Rough figures, taken from calculations and perturbed at random

{"compound": "4H-SiC", "space_group": "P63mc", "system": "Sc on Si's site next to vanadium (V, which isn't a vacancy) on Si's site", "method": "approximate hybrid DFT (HSE06)", "(-1/-2) CTL above the VBM [eV]": 2.67}
{"compound": "wurtzite ZnO", "system": "diffusion of the Al_Zn-V_Zn complex, 1- charge state", "method": "approximate DFT (r2SCAN)", "migration barrier in the (0 0 1) plane [eV]": 1.88}
{"compound": "α-Al2O3", "system": "pair made of C incorporated on the O sublattice and Ge incorporated on the Al sublattice", "method": "approximate hybrid DFT (HSE06)", "(0/-1) CTL above the VBM [eV]": 4.15}
{"compound": "α-GaN", "system": "pair made of Sn incorporated on the Ga sublattice and the Ga vacancy", "method": "approximate hybrid DFT (HSE06)", "pairing energy (> 0 is attractive) for Sn_Ga⁺¹ + V_Ga⁻² → (Sn_Ga-V_Ga)⁻¹ [eV]": 1.06}
{"compound": "HfO2", "space_group": "Pca21, #29", "system": "pair made of Y incorporated on the Hf sublattice and the O vacancy", "method": "approximate hybrid DFT (HSE06)", "(+2/+1) CTL above the VBM [eV]": 0.1}
{"compound": "C", "space_group": "Fd-3m", "system": "Ge on C's site next to P on C's site", "method": "approximate hybrid DFT (HSE06)", "pairing energy (> 0 is attractive) for Ge_C⁰ + P_C⁰ → (Ge_C-P_C)⁰ [eV]": -1.7}
{"compound": "monoclinic ZrO2", "space_group": "P21/c, #14", "system": "pair made of C incorporated on the O sublattice and Sr incorporated on the Zr sublattice", "method": "approximate hybrid DFT (HSE06)", "pairing energy (> 0 is attractive) for C_O⁻² + Sr_Zr⁻² → (C_O-Sr_Zr)⁻⁴ [eV]": -1.56}
{"compound": "c-Si", "system": "pair made of an Au substitutional and a Ge substitutional", "method": "approximate hybrid DFT (HSE06)", "pairing energy (> 0 is attractive) for neutral pair from neutral constituents [eV]": 0.01}
{"compound": "HfZrO4", "space_group": "Pc", "system": "C on O's site next to C on O's site, an ordered alloy", "method": "approximate hybrid DFT (HSE06)", "remark": "the host may rearrange around C_O–C_O(+8); C_O–C_O(+8) may not be converged; the host may rearrange around C_O–C_O(+6); C_O–C_O(+6) may not be converged; a level of C_O–C_O may be missing", "(+8/+6) CTL above the VBM [eV]": 1.53}
{"compound": "beta-Ga2O3", "space_group": "C2/m", "system": "Al on Ga's site next to Hf on Ga's site", "method": "approximate hybrid DFT (HSE06)", "pairing energy (> 0 is attractive) for Al_Ga⁰ + Hf_Ga⁺¹ → (Al_Ga-Hf_Ga)⁺¹ [eV]": -0.08}
{"compound": "hexagonal BN", "system": "pair made of Al incorporated on the B sublattice and Al incorporated on the B sublattice", "method": "approximate hybrid DFT (HSE06)", "remark": "Al_B–Al_B(0) has rearranged away from the named sites", "pairing energy (> 0 is attractive) for neutral pair from neutral constituents [eV]": 0.18}
{"compound": "α-quartz GeO2", "space_group": "P3121", "system": "P on Ge's site next to a vacancy of Ge", "method": "approximate hybrid DFT (HSE06)", "remark": "the host may rearrange around P_Ge–v_Ge(+1); the host may rearrange around P_Ge–v_Ge(0); P_Ge–v_Ge can rearrange into a lower defect", "(+1/0) CTL above the VBM [eV]": 3.51}
{"compound": "wurtzite AlN", "system": "diffusion of the Ge_Al-V_Al complex, 2- charge state", "method": "approximate DFT (r2SCAN)", "migration barrier in the (0 0 1) plane [eV]": 2.73}
{"compound": "bixbyite In2O3", "space_group": "Ia-3, #206", "system": "pair made of C incorporated on the O sublattice and Mo incorporated on the In sublattice", "method": "approximate hybrid DFT (HSE06)", "remark": "the host may rearrange around C_O–Mo_In(+8); C_O–Mo_In(+8) may not be converged; C_O(+6) may not be converged; a level of C_O–Mo_In may be missing", "pairing energy (> 0 is attractive) for Fermi level at the host's own trapped hole's level [eV]": -5.8}